Estimated by a model fitted to DFT

crystal, symmetry, case, method, remark, result
BeO, -, "Hf_int, q = +4, wurtzite", ML-predicted r2SCAN, -, migration barrier 2.91 eV
2H-MoS2, P63/mmc, C on S's site next to Ge on Mo's site, surrogate HSE06, -, binding energy (Fermi level at the conduction band's bottom) -0.36 eV
InGaZnO4, P2/m, "scandium at a gallium site next to an extra, interstitial fluorine atom, an ordered alloy", estimated HSE06, shallow levels aren't counted, +1/0 charge-state transition energy above the VBM 0.36 eV
GeO2, P42/mnm, "W(Ge) diffusing via V(Ge) in the -2 charge state, rutile", ML-HSE06, -, rate-limiting migration barrier 3.39 eV
zinc-blende aluminum arsenide, F-43m, "interstitial vanadium diffusion, q=+1", ML-r2SCAN, -, migration barrier 1.2 eV
rutile TiO2, -, Ni on Ti's site next to Si on O's site, ML-predicted HSE06, shallow levels aren't counted, 0/-2 level below the conduction band minimum 0.63 eV
monoclinic HfO2, P21/c, N_i interstitial beside aluminum replacing a hafnium atom, ML-predicted HSE06, shallow levels aren't counted, distance of the -2/-4 level below the conduction band 1.69 eV
θ-Al2O3, -, Ta on Al moving with a neighbouring V_Al carrying total charge -1, estimated HSE06, -, migration barrier 2.82 eV
β-SiC, -, complex of one B atom in place of a host Si atom and Se occupying one Si site at nearest-neighbour separation, surrogate HSE06, -, defect-pair binding energy for B_Si(-1) + Se_Si(+2) → B_Si–Se_Si(+1) 1.06 eV
ZB InP, -, Ga_P-N_P pair, ML-estimated HSE06, shallow levels aren't counted, location of ε(-1/-2) above the valence band edge 1.14 eV
bixbyite In2O3, Ia-3, nearest-neighbor pair of interstitial Cu and a Sc_In substitution, ML-HSE06, shallow levels aren't counted, thermodynamic +2/+1 level above the valence band 1.52 eV
β-Si3N4, -, Sn on the Si sublattice with one Fe atom in an interstitial position as its nearest neighbour, surrogate HSE06, -, binding energy (positive if they attract) (Fermi level at the conduction band's bottom) -0.22 eV
rhombohedral perovskite LaAlO3, -, Fe in place of one La atom paired with O replacing an Al atom, ML-estimated HSE06, shallow levels aren't counted, ε(+3/+2) above the valence band maximum 0.3 eV
CaF2, -, "+1 state of Sb interstitial, fluorite-type", surrogate r2SCAN, -, migration energy 1.21 eV
"Hf0.5Zr0.5O2 in hafnia's polar orthorhombic form, with Hf and Zr in alternate (001) planes", -, Sb_Zr-K_i complex, ML-estimated HSE06, -, reaction energy gain for Sb_Zr(-2) + K_i(+1) → Sb_Zr–K_i(-1) 0.63 eV
rutile SnO2, -, Ca on the Sn site next to Sb replacing a Sn atom, ML-HSE06, -, binding energy (attraction positive) for Ca_Sn(-1) + Sb_Sn(+1) → Ca_Sn–Sb_Sn(0) 0.73 eV
cuprite Cu2O, -, nearest-neighbor pair of La substituting for Cu and substitutional Ca on the Cu sublattice, surrogate HSE06, shallow levels aren't counted, ε(+3/+2) above the valence band maximum 0.8 eV
h-BN, P63/mmc, O_N-Zr_B pair, surrogate HSE06, -, energy gain upon O_N(+1) + Zr_B(-1) → O_N–Zr_B(0) 3.24 eV
zinc-blende GaP, -, Se at a site normally held by P with a single S atom replacing P as its nearest neighbour, ML-predicted HSE06, -, binding energy (positive if they attract) (Fermi level at the valence band's top) -0.34 eV
sphalerite (ZnS), -, nearest-neighbor pair of a potassium atom at an interstitial site and substitutional carbon on the zinc sublattice, estimated HSE06, -, binding energy of the pair in charge state +1 0.89 eV
silicon, -, one Ge atom in place of a host Si atom paired with one Ag atom in place of a host Si atom at nearest-neighbour distance, ML-estimated HSE06, shallow levels aren't counted, +1/0 thermodynamic level (from VBM) 0.19 eV
diamond, -, Mn_i interstitial paired with a Na atom at an interstitial site, surrogate HSE06, -, binding energy (positive if they attract) (Mn_i(0) + Na_i(+1) → Mn_i–Na_i(+1)) 0.99 eV
bixbyite Y2O3, -, "H interstitial next to an extra, interstitial H atom", ML-estimated HSE06, -, binding energy (positive if they attract) (H_i(-1) + H_i(+1) → H_i–H_i(0)) 0.89 eV
hafnon (HfSiO4), -, complex of substitutional aluminum on the silicon sublattice and a vacant silicon site, ML-predicted HSE06, shallow levels aren't counted, depth of the 0/-1 level below the CBM 6.02 eV